# Output of a DFT surrogate for real and hypothetical materials (not simulated directly)

C$_6$H$_{16}$I$_4$Cu$_2$N$_2$ [P2$_1$/c] was studied in ML-r2SCAN+rVV10, where its estimated direct-gap volume deformation potential a$_V$ equals -1.70 eV. Within ML-r2SCAN+rVV10, a Sr$_2$GeP$_2$(001) slab [P2$_1$/c] (from the bulk band edges) is found to have an EA of 2.63 eV.